Estimates for ideal, clean interfaces

crystal; theory; remark; work of separation [J/m²]
Ta2GaC(0001) on top of Li2CeN2(0001); surrogate r2SCAN+rVV10; this method failed a lab check: work of separation; 1.09
LaPb3(100) on top of YZn(110); surrogate r2SCAN+rVV10; -; 1.91
Hf(0001) in contact with ZnGa2O4(001); surrogate r2SCAN+rVV10; this method failed a lab check: a work of adhesion's change between two substrates; 3.17
TmIn3(111) on top of CaBr2(010); surrogate r2SCAN+rVV10; this method failed a lab check: work of separation; 0.42
Cu(110) on top of Cu3Al(100); surrogate r2SCAN+rVV10; -; 2.98
ZrSi2(021) on top of Pt2Si(112); surrogate r2SCAN+rVV10; -; 2.86
Fd-3m PrMg2(111) on P63/mmc Ti(0001); surrogate r2SCAN+rVV10; -; 2.61
Ru2Si(010) on top of RbLaS2(10-14); surrogate r2SCAN+rVV10; this method failed a lab check: work of separation; 1.29
PtSn(10-10) on top of PdCoO2(01-12); surrogate r2SCAN+rVV10; -; 1.44
Ta6S(001) on top of TiN(100); surrogate r2SCAN+rVV10; -; 2.37
Bi2O2Te(112) on top of PbClF(001); surrogate r2SCAN+rVV10; -; 0.28
Nb5Ge3(101) on top of LaZn(110); surrogate r2SCAN+rVV10; -; 2.83
Rh(111) in contact with C49-type TiSi2(111); surrogate r2SCAN+rVV10; this method has passed no lab check, and failed one on pairs that react; 4.7
ScGe(001) on top of PtIn2(110); surrogate r2SCAN+rVV10; -; 1.77
Pt2Ge(10-10) on top of Ir(111); surrogate r2SCAN+rVV10; -; 3.76
Ti3InN(100) on top of YGa2(10-11); surrogate r2SCAN+rVV10; -; 2.42